Task: estimate the ML-r2SCAN meta-GGA result for amorphous Si88Y6Sc6 oxide (remark: a learned potential made the glass).
Answer: ΔEf -3.0 eV per atom

Q: What does ML-r2SCAN meta-GGA give for tetragonal MnPd5Ga [P4/mmm]?
A: The E_f is -0.4 eV per atom.

Task: estimate the ML-r2SCAN meta-GGA result for glassy La0.42Ti0.33Si0.25O1.79 (remark: a learned potential made the glass).
Answer: dielectric constant κ (static) 19

Q: What does ML-r2SCAN+rVV10 give for amorphous Si56Ca23Co13B8 oxynitride with 39% N (remark: a learned potential made the glass)?
A: The ρ is 3.0 g/cm3.

Task: estimate the ML-r2SCAN+rVV10 with HSE06 band edges result for the Na(110)/Ca-terminated CaTiO3(010) interface.
Answer: Schottky barrier height for electrons 0.5 eV

Task: estimate the ML-r2SCAN meta-GGA result for the (001) surface of Mg2ZnSn [P4/mmm].
Answer: work function Φ 4.2 eV

Q: What does ML-r2SCAN meta-GGA give for tetragonal TlBrO4 [I4_1/a] (remark: without LO-TO splitting)?
A: The ω_max(Γ) is 861 cm-1.

Q: What does ML-HSE06 with spin–orbit coupling give for the Hg0.5625Zn0.4375S0.6875Te0.3125/Hg0.375Zn0.625S0.0625Se0.9375 heterojunction (substrate: Zn0.375Cd0.625Se(001)) (remark: this method failed a lab check)?
A: The valence band offset ΔEv (positive if lower in Hg0.375Zn0.625S0.0625Se0.9375) is 0.2 eV.

Q: What does ML-r2SCAN meta-GGA give for monoclinic LaMg3Ru [P2_1/m]?
A: The Drude plasma frequency is 3.1 eV.

Q: What does ML-r2SCAN+rVV10 give for LiZn6Mn2BTe9 [C2]?
A: The bulk modulus B is 47 GPa.

Task: estimate the ML-r2SCAN+rVV10 result for glassy Te0.6Ge0.24S0.16 (remark: a learned potential made the glass).
Answer: Young's modulus of elasticity 19 GPa

Task: estimate the ML-HSE06 hybrid DFT result for a chlorine atom occupying an oxygen lattice site (ClO) in monoclinic SbAsO2F2 [P2_1/m] (remark: further charges may be stable).
Answer: acceptor ionization energy (−1/0) 3.2 eV